Task: estimate the ML-r2SCAN+rVV10 result for Ba3 Sn2 Te5 [Pbcm, #57].
Answer: calculated density 5.6 g/cm3

Q: What does ML-r2SCAN meta-GGA give for LiGeON [P63/mmc]?
A: The refraction index is 2.0.